Estimates from a network trained on simulations for real and hypothetical materials (not first-principles results).

When non-crystalline K0.86B0.08Si0.06O0.67 is calculated with ML-r2SCAN meta-GGA (remark: a learned potential made the glass), the static dielectric constant is 9.
We ran ML-r2SCAN meta-GGA on a-(ZrO2)0.513(HfO2)0.417(Nb2O5)0.07 (remark: a learned potential made the glass) and found that its static dielectric constant is 22.